Estimated by a model fitted to DFT

| Crystal | Method | Remark | Work of separation per unit area [J m-2] |
|---|---|---|---|
| Cmcm HfGe2(010) on Pnma HfSi(110) | estimated r2SCAN+rVV10 | - | 2.59 |
| BaSe$_{3}$(101) [P-42$_{1}$m] on Li$_{2}$Se(111) [Fm-3m] | estimated r2SCAN+rVV10 | - | 0.39 |
| Pm-3m ThTe(111) on P4mm BaTiO3(100) | estimated r2SCAN+rVV10 | this method failed a lab check: work of separation | 2.68 |
| Zr$_{5}$Si$_{3}$(0001) [P6$_{3}$/mcm] on Pd$_{2}$B(010) [Pnnm] | estimated r2SCAN+rVV10 | - | 3.8 |
| P42/mnm MoO2(001) on P6/mmm YCu5(10-10) | estimated r2SCAN+rVV10 | - | 2.79 |
| Ccce AuSn4(010) on Fm-3m TaC(100) | estimated r2SCAN+rVV10 | - | 1.36 |
| HoTl(110) [Pm-3m] on LuIr$_{2}$(111) [Fd-3m] | estimated r2SCAN+rVV10 | - | 3.47 |
| FePt(001) [P4/mmm] on BaPd(010) [Cmcm] | estimated r2SCAN+rVV10 | - | 1.94 |
| NbIr(101) [P4/mmm] on B(10-11) [R-3m] | estimated r2SCAN+rVV10 | this method failed a lab check: work of separation | 4.35 |
| WSi$_{2}$(001) [I4/mmm] on FeSi(100) [P2$_{1}$3] | estimated r2SCAN+rVV10 | this method failed a lab check: work of separation | 4.64 |
| YGe$_{3}$(010) [Cmcm] on Cu$_{3}$Al(001) [Pmmn] | estimated r2SCAN+rVV10 | - | 2.69 |
| HfN(100) [Fm-3m] on BaF$_{2}$(111) [Fm-3m] | estimated r2SCAN+rVV10 | this method failed a lab check: work of separation | 0.95 |
| Na(110) [Im-3m] on V$_{8}$N(110) [P4$_{2}$/mnm] | estimated r2SCAN+rVV10 | - | 1.29 |
| YZn(100) [Pm-3m] on Sr$_{2}$TiO$_{4}$(001) [I4/mmm] | estimated r2SCAN+rVV10 | this method failed a lab check: work of separation | 1.47 |
| Ir(110) [Fm-3m] on PbBr$_{2}$(001) [Pnma] | estimated r2SCAN+rVV10 | this method failed a lab check: work of separation | 1.28 |
| LaMg$_{2}$(111) [Fd-3m] on LaRu$_{2}$(111) [Fd-3m] | estimated r2SCAN+rVV10 | - | 2.38 |
| Nb$_{2}$AlC(0001) [P6$_{3}$/mmc] on Zn$_{2}$V$_{2}$O$_{7}$(110) [C2/m] | estimated r2SCAN+rVV10 | this method failed a lab check: work of separation | 3.52 |
| CaCrO$_{4}$(101) [I4$_{1}$/amd] on MnS(100) [Fm-3m] | estimated r2SCAN+rVV10 | - | 0.78 |
| PtSb(10-10) [P6$_{3}$/mmc] on WB(001) [I4$_{1}$/amd] | estimated r2SCAN+rVV10 | - | 1.74 |
| Pm-3m YPd3(110) on I41/amd Mo2N(100) | estimated r2SCAN+rVV10 | - | 3.07 |
| Zr$_{3}$GeO$_{8}$(001) [I-42m] on BN(0001) [P6$_{3}$/mmc] | estimated r2SCAN+rVV10 | - | 0.38 |
| Pm-3m BaSnO3(100) on R-3m Bi2Se3(0001) | estimated r2SCAN+rVV10 | - | 0.35 |
| Mo$_{3}$Si(111) [Pm-3n] on AlN(0001)A [P6$_{3}$mc] | estimated r2SCAN+rVV10 | this method failed a lab check: work of separation | 3.4 |
| Fm-3m TbAs(100) on I4/mmm MoSi2(101) | estimated r2SCAN+rVV10 | - | 1.72 |